# Neural-network predictions for real and hypothetical materials (not calculations)

ML-HSE06 + SOC gives the interface of AlAs1−xSbx (x = 0.4375) with MgSe, (001) orientation, at the in-plane lattice constant of AlAs0.75P0.25 (remark: this method failed a lab check) a VBO (AlAs0.5625Sb0.4375 − MgSe) of 2.2 eV. ML-r2SCAN predicts that Li3SbO4 (space group P2/c, no. 13) (remark: without LO-TO splitting) has a highest optical phonon frequency at Γ of 718 cm⁻¹.